Predictions of a model fitted to DFT for real and hypothetical materials (not first-principles results):

According to ML-DFT-r2SCAN, tetragonal HfIn2Pt (P4/mmm) has a C13 of 99 GPa. According to ML-DFT-r2SCAN, monoclinic CuLa2Sn2 (C2/m) has a C13 of 33 GPa. According to ML-DFT-r2SCAN, tetragonal Mg4Sn3Sr (P4/mmm) has a C13 of 24 GPa. According to ML-DFT-r2SCAN, rhombohedral BaLi2O12V4 (R3m) has a C13 of 31 GPa. According to ML-DFT-r2SCAN, tetragonal GaPt9Sc2 (P4/mmm) has a C13 of 183 GPa. According to ML-DFT-r2SCAN, tetragonal Ga4GeLa5 (P4/mmm) has a C13 of 45 GPa. According to ML-r²SCAN+U, rhombohedral In2NiO6Ti (R3) has a C13 of 115 GPa. According to ML-r²SCAN+rVV10, monoclinic C2H10N2O12S4Sr3 (C2/c) has a C13 of 25 GPa.